Neural-network predictions for known or invented materials (not calculations):

One tantalum and one yttrium atom with their lattice sites swapped in YTaO4 [C2/c] (charge: 0) was studied in ML-r2SCAN, where its site-exchange energy for two neighboring atoms equals 2.61 eV.

Within ML-r2SCAN+rVV10, BaZrS3 [P2_1/m] is found to have a compression modulus of 49.9 GPa.

DyFe3Co2 [P6/mmm] was studied in ML-r2SCAN, where its modulus of elasticity in shear equals 63 GPa.

a film of Pm-3m ScAl3(111) on P6_3/mmc MoSe2(0001) was studied in ML-r2SCAN+rVV10 (remark: this method failed a lab check), where its ideal work of separation (W_sep) equals 0.55 J/m^2.

Within ML-r2SCAN+rVV10, a film of Pm-3m VRh3(111) on Pcca BiGaO3(010) (remark: this method failed a lab check) is found to have an ideal work of separation (W_sep) of 1.07 J/m^2.

Im-3m Na(100) on F-43m ZnS(110) was studied in ML-r2SCAN+rVV10 (remark: this method failed a lab check), where its ideal work of separation (W_sep) equals 0.73 J/m^2.

the LaTaO4 (101) surface [I4_1/amd] (from the bulk band edges) was studied in ML-HSE06, where its ionization potential equals 6.25 eV.

GeNb2O6 [C2/c] was studied in ML-r2SCAN, where its electronic part of the relative permittivity at the r²SCAN level equals 6.04.

Within ML-PBEsol+U, on the structure from r2SCAN+rVV10, Fe3SnSbPbSeS7 [Cm] is found to have an optical permittivity ε_opt of 13.7.

RbLuMnTe3 [Cmcm] was studied in ML-r2SCAN+rVV10, where its E_f equals -1.24 eV/atom.

PdGe3O8 [P-3m1] was studied in ML-r2SCAN+rVV10, where its modulus of elasticity in shear equals 69 GPa.

Ta2VH3Se6 [Pc] was studied in ML-r2SCAN+U, where its E_f equals -0.67 eV/atom.

Within ML-r2SCAN+rVV10, MoSe2 monolayer/Ca2N is found to have an ideal work of separation (unrelaxed) of 1.55 J/m^2.

Within ML-r2SCAN+rVV10, amorphous S0.49Te0.3Ti0.21 (remark: a learned potential made the glass) is found to have a modulus of elasticity of 28.3 GPa.

InMnO3 [R3m] was studied in ML-r2SCANh (remark: without LO-TO splitting), where its highest Γ-point phonon frequency equals 638 1/cm.

ZnSiF6 [R-3] was studied in ML-r2SCAN+U, where its me* equals 0.56 m0.

Within ML-r2SCAN with HSE06 band edges, a Cu2Sb/α-Ga2O3(0001) Schottky junction (remark: this method failed a lab check) is found to have a Schottky barrier height for electrons of 1.67 eV.

Within ML-HSE06+SOC, In0.1875Al0.8125Sb/ZnTe on InAs0.375Sb0.625(110) (remark: this method failed a lab check) is found to have a CBM of ZnTe relative to In0.1875Al0.8125Sb of -0.20 eV.

Y2ScSbO7 [Imma] was studied in ML-r2SCAN, where its me* equals 0.57 m0.

Ti6Re4N4O [Cm] was studied in ML-r2SCAN, where its compression modulus equals 283 GPa.

Within ML-r2SCAN+rVV10, amorphous Al0.58B0.42Ox (remark: a learned potential made the glass) is found to have a modulus of elasticity of 104 GPa.

Within an ML model of the study of a defect (r2SCAN, against HSE06's band edges), Ni on the Ag site (Ni_Ag) in Ag2GeSeS2 [Cmc2_1] (remark: further charges may be stable) is found to have a defect formation energy E_f (EF at midgap, most favorable chemical potentials) of 0.60 eV.

β-Al0.5In0.25Ga1.25O3/β-Al1.5In0.25Ga0.25O3 on β-Ga2O3(010) was studied in an ML model of a dielectric-dependent hybrid+SOC (remark: this method failed a lab check), where its VBM of β-Al0.5In0.25Ga1.25O3 relative to β-Al1.5In0.25Ga0.25O3 equals 0.29 eV.

Within an ML model of a learned potential, amorphous silicon aluminum yttrium titanium oxynitride (Al/(Si+Al+Y+Ti) = 0.11, Y/(Si+Al+Y+Ti) = 0.06, Ti/(Si+Al+Y+Ti) = 0.06, N/(N+O) = 0.06) is found to have a mass density (ρ) of 2.48 g/cm3.